Compound; Theory; Remark; φ_Bn [eV]
perovskite Ti3AlN (100) deposited on tetragonal Ba2ZnN2 (001); ML-r²SCAN+rVV10 with HSE06 band edges; this method failed a lab check; 0.24
tetragonal NbP (001) deposited on wurtz-stannite Cu2CdSiS4 (110); ML-r²SCAN+rVV10 with HSE06 band edges; this method failed a lab check; 1.08
tetragonal BaNb4O6 (001) deposited on cubic BN (110); ML-r²SCAN+rVV10 with HSE06 band edges; this method failed a lab check; 2.10
tetragonal TiAl3 (112) deposited on tetragonal HfO2 (101); ML-r²SCAN+rVV10 with HSE06 band edges; this method failed a lab check; 1.91